# Values estimated by a neural network for known or invented materials

Mg20 Pr1 V2 (space group Fd3̄m) / ML-r2SCAN / shear modulus of elasticity: 31.2 GPa
Zn3SnGa5 (space group P2/m) / ML-r2SCAN / shear modulus of elasticity: 18.9 GPa